formula & symmetry & theory & result \\
\hline
Ca$_3$SnF$_2$ & #63 & ML-r²SCAN + SOC & spin splitting of the valence band 0.0 meV \\
beryllium tungstate (BeWO$_4$) & #82 & ML-r²SCAN+U & predicted minimum direct band gap 5.5 eV \\